Q: What does ML-r²SCAN give for CaMg2Rh (Pnma)?
A: The energy of formation including the spin-orbit interaction is -0.37 eV per atom.

Q: What does ML-r2SCAN+rVV10 give for Ba2SrPt4Sb3 (P-4m2)?
A: The energy of formation including the spin-orbit interaction is -0.89 eV per atom.

Q: What does ML-r²SCAN give for In2Zn3RhF12 (C2/m)?
A: The energy of formation including the spin-orbit interaction is -2.27 eV per atom.

Q: What does ML-r2SCAN+rVV10 give for TbSTe (R-3m)?
A: The energy of formation including the spin-orbit interaction is -1.74 eV per atom.

Q: What does ML-r²SCAN give for CdCuAs2 (P4/nmm)?
A: The energy of formation including the spin-orbit interaction is 0.02 eV per atom.

Task: estimate the ML-r2SCAN+rVV10 result for Na3TlZr2Se6 (P3).
Answer: energy of formation including the spin-orbit interaction -1.40 eV per atom

Task: estimate the ML-r2SCAN+rVV10 result for C4H5ON2Br (P-1).
Answer: energy of formation including the spin-orbit interaction -0.20 eV per atom

Task: estimate the ML-r²SCAN result for CsSc(SeO4)2 (P-3).
Answer: energy of formation including the spin-orbit interaction -1.69 eV per atom